Surrogate-model predictions

When vacancy-assisted diffusion of substitutional carbon on oxygen sites in BeO in P6₃mc, no. 186 (wurtzite, charge state +2) is calculated with estimated r²SCAN, the migration barrier is 2.68 eV.
We ran ML-estimated r²SCAN on interstitial potassium diffusion in CaF₂ in Fm3̄m, no. 225 (fluorite-type, charge state +1) and found that its migration barrier is 2.22 eV.
When Ti migration by the vacancy mechanism in ZrO2 in P42/nmc (tetragonal, on Zr's site, paired with a vacancy of Zr, charge -4) is calculated with estimated r²SCAN, the migration barrier is 3.02 eV.
We ran ML-r²SCAN on interstitial zirconium diffusion in SiC in F4̄3m, no. 216 (3C, charge state +1) and found that its migration barrier is 1.96 eV.
We ran ML-estimated HSE06 on interstitial oxygen diffusion in GaAs in F4̄3m, no. 216 (zinc-blende, charge state -2) and found that its migration barrier is 1.74 eV.
When vacancy-assisted diffusion of substitutional tantalum on yttrium sites in YOF in R3̄m, no. 166 (rhombohedral, charge state -1) is calculated with estimated r²SCAN, the migration barrier is 3.47 eV.
When vacancy-assisted diffusion of substitutional phosphorus on gallium sites in GaSb in F4̄3m, no. 216 (zinc-blende, charge state +1) is calculated with ML-r²SCAN, the migration barrier is 2.08 eV.
We ran ML-r²SCAN on Be migration by the vacancy mechanism in BAs in F-43m (zinc-blende, on B's site, paired with a vacancy of B, charge -4) and found that its migration barrier is 3.3 eV.
When vacancy-assisted diffusion of substitutional carbon on oxygen sites in Y₃Al₅O₁₂ in Ia3̄d, no. 230 (garnet, charge state 0) is calculated with ML-predicted r²SCAN, the migration barrier is 1.85 eV.
We ran surrogate r²SCAN on vacancy-assisted diffusion of substitutional phosphorus on arsenic sites in AlAs in F4̄3m, no. 216 (zinc-blende, charge state -1) and found that its migration barrier is 2.52 eV.
We ran ML-predicted r²SCAN on vacancy-assisted diffusion of substitutional tin on magnesium sites in MgO in Fm3̄m, no. 225 (rock-salt, charge state -2) and found that its migration barrier is 2.38 eV.
When interstitial rhenium diffusion in InGaZnO₄ in P2/m, no. 10 (ordered crystalline, charge state +2) is calculated with ML-predicted r²SCAN, the migration barrier is 1.03 eV.
We ran ML-r²SCAN on interstitial manganese diffusion in GeO₂ in P3₁21, no. 152 (α-quartz, charge state +3) and found that its migration barrier is 0.41 eV.
We ran ML-predicted r²SCAN on vacancy-assisted diffusion of substitutional manganese on cadmium sites in CdTe in F4̄3m, no. 216 (zinc-blende, charge state -3) and found that its migration barrier is 1.21 eV.
We ran ML-predicted r²SCAN on vacancy-assisted diffusion of substitutional iodine on nitrogen sites in BN in F4̄3m, no. 216 (zinc-blende, charge state +1) and found that its migration barrier is 7.76 eV.
We ran estimated r²SCAN on F migration by the interstitial mechanism in Y2O3 in Ia-3 (bixbyite, charge +1) and found that its migration barrier is 1.99 eV.
We ran ML-estimated HSE06 on interstitial palladium diffusion in ZnS in F4̄3m, no. 216 (zinc-blende, charge state +1) and found that its migration barrier is 0.37 eV.
We ran ML-r²SCAN on interstitial iron diffusion in ZnSe in F4̄3m, no. 216 (zinc-blende, charge state +2) and found that its migration barrier is 0.56 eV.
We ran ML-estimated r²SCAN on interstitial tin diffusion in GaN in P6₃mc, no. 186 (wurtzite, charge state 0) and found that its migration barrier is 1.43 eV.
We ran ML-estimated r²SCAN on interstitial helium diffusion in TiN in Fm3̄m, no. 225 (rock-salt) and found that its migration barrier is 0.68 eV.
When interstitial iron diffusion in Ga₂O₃ in C2/m, no. 12 (β-phase, charge state +1) is calculated with ML-predicted r²SCAN, the migration barrier is 0.19 eV.
We ran ML-r²SCAN on interstitial bismuth diffusion in HfSiO₄ in I4₁/amd, no. 141 (zircon-type, charge state +1) and found that its migration barrier is 0.46 eV.
We ran ML-estimated r²SCAN on Cr migration by the interstitial mechanism in Al2O3 in R-3c (corundum, charge 0) and found that its migration barrier is 3.02 eV.
When interstitial chromium diffusion in Si₂N₂O in Cmc2₁, no. 36 (orthorhombic, charge state +3) is calculated with ML-HSE06, the migration barrier is 0.72 eV.